* AsBeIn (Pna21, orthorhombic): ML-HSE06 density 5.37 g/cm³
* AgBiF4 (P21/c): ML-r²SCAN Debye temperature 202 K
* Ag2Ca5RuSi3Sr (I4/m, tetragonal): ML-r²SCAN interband ε2 (0.5 eV) 21.9
* NpReS3Cl (P-1): ML-r²SCAN+rVV10 volume 21.6 Å³ per atom
* AlAs/InAs1−xPx (x = 0.9375) heterojunction, strained to InP (110): ML-HSE06 + spin-orbit coupling predicted second layer's gap 1.30 eV
* CoPSm (Pnma, orthorhombic): ML-r²SCAN width of hyperbolic range 0.000 eV
* Ca7Ge16MgO40 (Cm, monoclinic): ML-r²SCAN + spin-orbit coupling valence spin splitting 0.02 meV
* KMoSbO6 (Ima2): ML-r²SCAN + spin-orbit coupling conduction spin splitting 20.1 meV
* Y3Pt (P63/mmc): ML-r²SCAN cohesive energy 5.22 eV/atom
* Zr2Mn8NbSi (C2221): ML-r²SCAN states at Fermi level with spin-orbit coupling 0.68 per eV per atom
* Co2Ni2IrPt4 (C2/m): ML-r²SCAN magnetisation 0.788 T
* Dy2Hg3Sn3 (Pmmm): ML-r²SCAN elastic constant (C33) 95 GPa
* Bi2CoSc5 (Pbam, orthorhombic): ML-r²SCAN lowest plasma frequency 1.13 eV
* Al6C2CaCd3O18Sn (Cmmm, orthorhombic), calculated at 300 K: ML-r²SCAN four phonon percent of heat carrying phonons scattering 9.8
* half-Heusler InLiSi: ML-r²SCAN size of hydrostatic d 0.00 pC/N
* MnPt2Zr (I4/mmm, tetragonal): ML-r²SCAN net moment 0.001 μB per atom
* Ge4Sn4TmY3 (Cmcm, orthorhombic): ML-r²SCAN zero point energy 22.9 meV/atom
* B2Ca5IrRh5Zr5 (P4/mbm, tetragonal): ML-r²SCAN reflectance (550 nm) 45.7 %
* Ti3SiCN (P-3m1): ML-r²SCAN transverse sound speed 5.58 km/s
* Cl6Li2Ti (Fm-3m, cubic): ML-r²SCAN+rVV10 hydrostatic bulk modulus 23 GPa
* Au7Ge2K4 (R-3m, rhombohedral): ML-r²SCAN resistivity times mean free path 39.2 ×10⁻¹⁶ Ω m²
* Ba3O9ScTa2 (P-3m1, trigonal): ML-r²SCAN permittivity at 633 nm (ε1) 1.6
* Li3BeSiBiP2 (P21): ML-r²SCAN vibrational free energy (600 K) -88 meV/atom
* U3Zr2C5 (C2/m): ML-r²SCAN rms Fermi velocity 1.77 ×10⁵ m/s